This document contains no calculations or measurements, only machine-learned estimates of what each named method would give. Some random noise has been added.

When Cr (110) bonded to TaC (110) with O at 13.1 atoms per nm² in between (remark: this method has passed no lab check, and failed one on pairs that react) is treated with ML-r²SCAN+rVV10, the work of separation after relaxation is about 1.83 J m-2.
[ML-r²SCAN+rVV10] The relaxed work of adhesion for Ir (111) bonded to Ta₂O₅ (111) with Si at 0.12 monolayer coverage in between (remark: this method failed a lab check: a work of adhesion's change between two substrates) is 1.3 J m-2.
ML-r²SCAN+rVV10 puts the interfacial work of separation (both surfaces relaxed, impurity retained by the one that binds it more strongly) for tetragonal zirconia-structured HfO₂ (001) covered first with 1.1e15 H atoms per square centimetre and then with Mo (110) (remark: this method failed a lab check: a work of adhesion's change between two substrates) at 1.1 J m-2.
[ML-r²SCAN] The work of adhesion (energy per area to part the interface into relaxed surfaces, leaving the impurity where the energy is lower) for the Ti (0001)-on-WC-terminated W₂C (110) interface carrying 2.5 Mg atoms per square nanometre (remark: not checked against measurements) is 4.5 J m-2.
With ML-r²SCAN, the relaxed work of separation for the interface between Bi (0001) and Mo₂N (100) containing 2.2 atoms/nm² of H (remark: not checked against measurements) is 0.81 J m-2.
The relaxed separation energy per unit area for an overlayer of Ru (0001) on Ta₂O₅ (100) with F at 6.2 atoms per nm² at the buried interface (remark: this method failed a lab check: a work of adhesion's change between two substrates), according to ML-r²SCAN+rVV10, is 1.5 J m-2.
Density functional theory with ML-r²SCAN puts the work of separation (relaxed separated slabs minus the joined interface, per unit area, with the impurity on its preferred side) for a film of In (101) on HfSi (111) with 3.1 atoms/nm² of H at the interface (remark: not checked against measurements) at 1.1 J m-2.
Modelling Sn (100) bonded to W-terminated WC (0001) with a sheet density of 5.7e14 Cl atoms per cm² in between (remark: this method has passed no lab check, and failed one on pairs that react) with ML-r²SCAN+rVV10, one finds that the relaxed work of separation (impurity left on the energetically preferred surface) is about 0.72 J m-2.
ML-r²SCAN puts the work of adhesion (energy per area to part the interface into relaxed surfaces, leaving the impurity where the energy is lower) for the interface between Cu (111) and Sc-terminated ScB₂ (0001) containing 0.14 ML of Ti (remark: not checked against measurements) at about 3.2 J m-2.
Applied to the Co (0001)/Sr-terminated SrHfO₃ (101) boundary decorated with 8.3 atoms of S per square nanometre (remark: this method failed a lab check: a work of adhesion's change between two substrates), ML-r²SCAN+rVV10 gives the relaxed film-substrate work of separation as 0.7 J m-2.
The predicted interfacial work of separation (both surfaces relaxed, impurity retained by the one that binds it more strongly) for Sn (100)/B-terminated HfB₂ (0001) with C at 6.9 atoms per nm² between film and substrate (remark: this method has passed no lab check, and failed one on pairs that react), using ML-r²SCAN+rVV10, is 1.41 J m-2.
Next is Cu (111)/Mo₂N (001) with 3.7e14 F atoms per square centimetre between film and substrate (remark: this method has passed no lab check, and failed one on pairs that react), where ML-r²SCAN+rVV10 puts the relaxed work of separation at 1.49 J m-2.
The work of adhesion (energy per area to part the interface into relaxed surfaces, leaving the impurity where the energy is lower) obtained with ML-r²SCAN for Ru (0001) on BiOCl (001) with 3.3e14 H atoms per square centimetre between them (remark: not checked against measurements) is about 0.1 J m-2.
